1. Sc6RhCu5 (Cmmm, orthorhombic), (131)-oriented surface: ML-r2SCAN E_vac − EF 3.59 eV
2. ordered Hg0.25Zn0.75Se0.75S0.25 (R3m, rhombohedral): ML-HSE06 with spin-orbit coupling where it matters, over all directions electron effective mass 0.129 m0